Machine-learning estimates, not calculations

{"compound": "4H-SiC", "system": "defect pair of chlorine on the carbon site and chlorine on the carbon site", "method": "ML-estimated HSE06", "remark": "shallow levels aren't counted", "(+1/0) thermodynamic transition level above the valence band edge [eV]": 2.39}